# Output of a DFT surrogate (not calculations)

[ML-r²SCAN with HSE06 band edges] SrSi6N8 (space group Imm2), substitutional C on the N site (C_N), under the most favorable growth conditions for the defect (remark: further charges may be stable): formation energy with the Fermi level at midgap = 1.3 eV
[ML-DFT (r2SCAN)] Ga2IrTaO6 (space group R-3): mh = 2.0 m_0